Machine-learning estimates, not calculations

rutile germanium dioxide, Li_Ge–Lu_Ge complex / ML-predicted HSE06 (remark: shallow levels aren't counted) / transition level above valence band (-2/-3) 2.14 eV